Estimated by a model fitted to DFT

Crystal, Theory, Remark, Work of separation [J m⁻²]
perovskite LaLuO3(001) grown on cubic GaSb(110), ML-r2SCAN+rVV10, -, 1.27
orthorhombic GeS(001) grown on rosiaite-type PbSb2O6(10-12), ML-r2SCAN+rVV10, -, 0.9
Immm Na2PtO2(010) on Pn-3m SiC2N4(100), ML-r2SCAN+rVV10, -, 0.76
cubic CdSe(100) grown on cubic KZnF3(100), ML-r2SCAN+rVV10, -, 0.55
monoclinic Al2O3(100) grown on tetragonal NdOBr(001), ML-r2SCAN+rVV10, -, 0.28
P-3m1 SrMg2Sb2(0001) on F-43m GaAs(110), ML-r2SCAN+rVV10, -, 0.69
rock-salt PaN(111) grown on α-Al(111), ML-r2SCAN+rVV10, -, 3.02
Fm-3m GdSb(100) on P-31m CdAs2O6(10-12), ML-r2SCAN+rVV10, this method failed a lab check: work of separation, 1.89
cubic LaRh2(110) grown on orthorhombic GaO2H(100), ML-r2SCAN+rVV10, this method failed a lab check: work of separation, 1.1
NaCl-type HoS(100) grown on rhombohedral NaErS2(10-14), ML-r2SCAN+rVV10, this method failed a lab check: work of separation, 1.46
hexagonal Pm(0001) grown on hexagonal K3P(10-10), ML-r2SCAN+rVV10, this method failed a lab check: work of separation, 0.66
orthorhombic LaRh(111) grown on cubic TaIr3(100), ML-r2SCAN+rVV10, -, 3.77
tetragonal FePd(001) grown on tetragonal ZnGa2Te4(100), ML-r2SCAN+rVV10, this method failed a lab check: work of separation, 1.66
Al3Sc(111) coating on BiOCl(001) (matlockite structure), ML-r2SCAN+rVV10, this method failed a lab check: a work of adhesion's change between two substrates, 0.44
cubic FeSi(100) grown on cubic CsF(110), ML-r2SCAN+rVV10, -, 0.67
cubic YPo(100) grown on tetragonal MnIr(101), ML-r2SCAN+rVV10, -, 2.48